Estimates for ideal, clean interfaces

P63/mmc Ti2GaN(0001) on Fd-3m LaMg2(111) by ML-r2SCAN+rVV10 => work per unit area to separate the interface into two free surfaces 2.91 J/m2
CuGaS$_{2}$(101) (I-42d)/CuAlSe$_{2}$(110) (I-42d) junction by ML-r2SCAN+rVV10 => work per unit area to separate the interface into two free surfaces 0.46 J/m2
SrPd$_{2}$(100) (Fd-3m)/W(111) (Im-3m) junction by ML-r2SCAN+rVV10 => work per unit area to separate the interface into two free surfaces 3.25 J/m2
Mo$_{5}$Si$_{3}$(101) (I4/mcm)/Ir$_{3}$Si(101) (I4/mcm) junction by ML-r2SCAN+rVV10 => work per unit area to separate the interface into two free surfaces 4.79 J/m2
MgF$_{2}$(100) (P4$_{2}$/mnm)/FeSi(110) (P2$_{1}$3) junction by ML-r2SCAN+rVV10 => work per unit area to separate the interface into two free surfaces 0.4 J/m2
NdScO$_{3}$(100) (Pnma)/Ca$_{3}$WO$_{6}$(10-1) (P2$_{1}$/c) junction by ML-r2SCAN+rVV10 => work per unit area to separate the interface into two free surfaces 2.5 J/m2
TaTe$_{2}$(20-1) (C2/m)/HoRh(110) (Pm-3m) junction by ML-r2SCAN+rVV10 => work per unit area to separate the interface into two free surfaces 1.54 J/m2
SrRuO$_{3}$(100) (Pnma)/LaRh(010) (Cmcm) junction by ML-r2SCAN+rVV10 => work per unit area to separate the interface into two free surfaces 2.94 J/m2
Ni$_{3}$Si(111) (Pm-3m)/Pa(110) (I4/mmm) junction by ML-r2SCAN+rVV10 => work per unit area to separate the interface into two free surfaces 4.22 J/m2
CrO$_{2}$(100) (P4$_{2}$/mnm)/BaS(100) (Fm-3m) junction by ML-r2SCAN+rVV10 (remark: this method failed a lab check: work of separation) => work per unit area to separate the interface into two free surfaces 1.13 J/m2
Ni$_{3}$C(10-14) (R-3c)/Y$_{2}$GeO$_{5}$(20-1) (C2/c) junction by ML-r2SCAN+rVV10 (remark: this method failed a lab check: work of separation) => work per unit area to separate the interface into two free surfaces 1.45 J/m2
MgAg(100) (Pm-3m)/Al(110) (Fm-3m) junction by ML-r2SCAN+rVV10 => work per unit area to separate the interface into two free surfaces 1.93 J/m2